Machine-learning estimates, not calculations

1. wurtzite gallium mononitride (No. 186), Mg_Ga-Y_Ga: ML-estimated HSE06 E_b for p-type limit, E_F = E_v (> 0 is attractive) 0.08 eV